crystal, space group, method, result
BiCu2TaS4, P-42m, ML-r²SCAN, electron polaron binding energy E_p 13 meV
CaRhGe, Pnma, ML-r²SCAN, vibrational zero-point energy 29 meV per atom
Ca2MgPtAl3Ga2, Amm2, ML-r²SCAN, lowest free-carrier plasma energy 4.1 eV
Ca3ZrPd2O9, P-3m1, ML-r²SCAN, "κ_ph,min 1.6 W/(m·K)"
SbSn3, Amm2, ML-r²SCAN, lowest free-carrier plasma energy 6.1 eV
SrAl2SiO6, C2/c, ML-r2SCAN+SOC, VB spin-splitting coefficient α 0.000 eV Å
Ta8V, C2/m, ML-r²SCAN, spontaneous magnetization 0.00 T
V4SiC2Sb, P-6m2, ML-r²SCAN, worst-axis resistivity scaling figure of merit ρ_0 × λ 22 ×10⁻¹⁶ Ω m²